However they are worded, all statements below give machine-learned estimates of the named method's results, not calculations or measurements. Some random noise has been added.

Checked the ML-HSE06 hybrid DFT binding energy (positive if they attract) (between neutral defects) for a hydrogen–scandium defect pair (H_i–Sc_Ge) in zinc blende SiGe (No. 216, an ordered alloy) and got about 1.75 eV.
The predicted best-site segregation energy for a single nitrogen interstitial at the Os/Si(110) interface (remark: an idealized interface), using ML-r2SCAN meta-GGA, is -1.8 eV.
The ML-r2SCAN+rVV10 relaxed separation energy per unit area for the Sn(100)/PtSi(210) stack with 3.7e14 atoms/cm² of nitrogen between the layers (remark: this method has passed no lab check, and failed one on pairs that react) is 1.62 J/m2.
Modelling a defect pair of H replacing Ge and Ag in an interstitial position in zinc-blende SiGe (modeled as an ordered alloy) with ML-HSE06 hybrid DFT, one finds that the binding energy for neutral defects (energy released on pairing) is 3.07 eV.
With the ML-HSE06 hybrid DFT functional, the interstitial detachment energy (cost of moving the added interstitial far from the cluster, all species neutral) for a vacancy with one Sb on neighbouring lattice sites in α-Ge with an extra molybdenum atom between lattice sites attached works out to about 3.1 eV.
Method: ML-HSE06 hybrid DFT; property: E_bind (neutral defects, energy cost of separating the pair); structure: an yttrium–chlorine defect pair (Y_Ge–Clᵢ) in α-Ge; value: 2.3 eV.
The E_bind (neutral pair from neutral constituents, isolated defects minus complex) for a chlorine-vacancy complex (V_C–Cl_C) in diamond (carbon), according to ML-HSE06 hybrid DFT, is 10.8 eV.
For a nickel–nitrogen defect pair (Ni_i–N_Si) in Si, we find the ML-HSE06 hybrid DFT pairing energy (neutral pair from neutral constituents, > 0 is attractive) to be about 1.2 eV.
The ML-HSE06 hybrid DFT functional places the Eb (neutral defects, energy cost of separating the pair) for Y_La-Ga_La in hexagonal lanthanum oxide (P-3m1, No. 164) at 0.39 eV.
The ML-r2SCAN meta-GGA interface segregation energy (referenced to the dopant inside the semiconductor, negative if the best interface site attracts it) for one zirconium atom in an interstitial position at an interface site in the Mo (bcc)/Si(111) stack (remark: an idealized interface) is -2.45 eV.
[ML-HSE06 hybrid DFT] The E$_{b}$ (> 0 is attractive) for neutral pair from neutral constituents for the Ni–Cu complex (Ni$_{\mathrm{i}}$–Cu$_{\mathrm{Ge}}$) in tetragonal germania is 4.10 eV.
Our ML-HSE06 hybrid DFT estimate of the binding energy Eb (> 0 is attractive) for neutral defects for a H_Se-Al_i pair in cubic zinc monoselenide is about 2.3 eV.
Within the ML-r2SCAN+rVV10 approximation, the work of separation after relaxation for Ir(001) on IrO2(101) with 2/3 ML of carbon between them (remark: this method has passed no lab check, and failed one on pairs that react) takes the value 2.75 J/m2.
ML-HSE06 hybrid DFT puts the interstitial detachment energy (cost of moving the added interstitial far from the cluster, all species neutral) for a vacancy decorated with one Si on adjacent substitutional sites in Ge with interstitial nitrogen attached at 3.4 eV.
Next is the YGa6 (relaxed from COD 1523759)/Si(111) interface with an interstitial vanadium atom (remark: an idealized interface), where ML-r2SCAN meta-GGA puts the interfacial segregation energy (energy at the preferred interface site, taking the semiconductor interior as zero) at about -1.0 eV.
The ML-r2SCAN+rVV10 functional places the relaxed interfacial work of separation for AgMg(110) on W2B(101) with 12.3 atoms/nm² of boron where the two meet (remark: this method has passed no lab check, and failed one on pairs that react) at 2.29 J/m2.
